Ta5Ge [Pm] by ML-r2SCAN -> formation energy per atom -0.14 eV/atom
Zr4AlN2 [Cmcm] by ML-r2SCAN -> electron-phonon resistivity at 300 K 41.0 μΩ-cm
Mg2ZnB30C6N24 [P-3] by ML-r2SCAN -> bulk modulus K 132 GPa
AgB3P2Se2 [P-4m2], Se-on-P antisite, in the growth that favours it most by ML-r2SCAN+rVV10 with HSE06 band edges (remark: further charges may be stable) -> formation energy ΔE_f with the Fermi level at the center of the bandgap 1.54 eV
HfRh3 deposited on Si(111) by ML-r2SCAN with HSE06 band edges (remark: this method failed a lab check) -> Schottky barrier height for electrons 0.60 eV
Be2PoTe [Pmc21], at 300 K by ML-r2SCAN+rVV10 -> isotopically pure lattice thermal conductivity 41 W m⁻¹ K⁻¹
MgCu(PO4)F [P212121] by ML-r2SCAN -> m_h 14.5 m_e
TmHfO2 [Pmmm], (103) surface by ML-r2SCAN -> surface energy γ 1.28 J/m2
CsAgMoS4 [I-4], Mo-on-Ag antisite by ML-r2SCAN with HSE06 band edges (remark: further charges may be stable) -> (+/0) charge transition level above the VBM 1.22 eV
cubic MgAl2O4(111) with an orthorhombic Ag3Sn(100) overlayer by ML-r2SCAN+rVV10 with HSE06 band edges (remark: this method failed a lab check) -> Schottky barrier height for electrons 3.88 eV
Pb3As2S6 [R3c] by ML-r2SCAN, over all directions -> electron band mass 0.83 m_e
LiPd2Sn [R-3m], (0001) surface plane by ML-r2SCAN -> surface energy γ 0.87 J/m2